Estimated by a model fitted to DFT

ML-estimated r2SCAN+rVV10 gives P63/mmc Ru(0001) on R32 Ni3S2(10-11) a work of separation W_sep of 2.9 J/m2. ML-estimated r2SCAN+rVV10 predicts that orthorhombic BaZnF4(010) on a tetragonal BaTiO3(110) substrate has a work of separation W_sep of 1 J/m2.